Wherever a method is named below, the value is a machine-learned estimate of what it would give, not a calculation or measurement. Some random noise has been added.

ML-HSE06 association energy (energy released on pairing, with all species neutral) for a single Si vacancy adjacent to Cu on the Si sublattice in SiGe, ordered as zinc blende (the real alloy is random): 1.2 eV.
Q: What is the ML-HSE06 pair stabilization energy (energy saved by combining two neutral defects into a neutral complex) for an interstitial H atom in the first coordination shell of one Bi atom in place of a host O atom in La2O3 (P-3m1)? A: 3.6 eV.
The predicted pair binding energy for a pair of adjacent defects in SrTiO3 comprising one F atom in an interstitial position and interstitial H (remark: all defects neutral), using ML-HSE06, is 3.3 eV.
For a system consisting of a single Mn interstitial located at the Si(110)/Pd2Ga boundary (remark: an idealized interface), the ML-r2SCAN energy of segregation (dopant at the optimal interface site minus dopant in the semiconductor) is -2.1 eV.
As for an extra Pt atom between lattice sites at an interface site in the WN/Si(110) stack (remark: an idealized interface), the segregation energy per atom (most stable interface position minus a position inside the semiconductor) with ML-r2SCAN comes out at -1.5 eV.
Density functional theory with ML-r2SCAN puts the relaxed film-substrate work of separation for Cu(111) on Ti-ended aluminium diboride-type TiB2(0001) with O impurities at 7.0e14 cm⁻² trapped beneath the film (remark: not checked against measurements) at about 1.29 J/m².
Using ML-HSE06, we find that the defect-pair binding energy for a complex of the Bi_Si substitutional defect and Ag substituting for Ge at nearest-neighbour separation in SiGe, ordered as zinc blende (the real alloy is random) (remark: all defects neutral) is 1.64 eV.
Entry for the NiSi2/SiGe(110) interface with the Cu_i defect (remark: an idealized interface): ML-r2SCAN dopant segregation energy (best interface site relative to the semiconductor interior, negative if the interface is preferred) = about -1.2 eV.
ML-r2SCAN+rVV10 | an interface holding an amount of Mn equivalent to 1/4 ML between Sn(100) and WSi2(001) (molybdenum disilicide structure) (remark: this method has passed no lab check, and failed one on pairs that react) | impurity-modified work of separation | about 2.3 J/m²
The entry for the In(101)/tetragonal zirconia-type HfO2(001) interface with B at a dose of 1.2e15 cm^-2 (remark: not checked against measurements) records the ML-r2SCAN relaxed adhesion energy (work per area to split the interface, minimized over which surface keeps the impurity) as about 0.2 J/m2.
For the relaxed adhesion energy (work per area to split the interface, minimized over which surface keeps the impurity) of MgB-ended aluminium diboride-type MgB2(10-14) covered first with Si at a dose of 3.9e14 cm^-2 and then with Al(111) (remark: not checked against measurements), ML-r2SCAN yields 1.5 J/m².
The table lists the ML-r2SCAN+rVV10 relaxed film-substrate work of separation for the Co(0001)/Si2N2O(110) (sinoite structure) interface with Si at 0.53 monolayer coverage (remark: this method failed its lab check) as about 1.8 J/m2.
